Approximate values from a learned model for materials that may not exist (not simulated directly)

When a neutral C vacancy in TiHf5C6 (C2/m) (C-rich) is calculated with ML-DFT-r2SCAN, the formation enthalpy is 1.05 eV.

We ran ML-r2SCAN+rVV10 on V_Ni⁰ in MgNi2Sn4 (Cmcm, #63) (Ni-rich) and found that its formation enthalpy is 0.92 eV.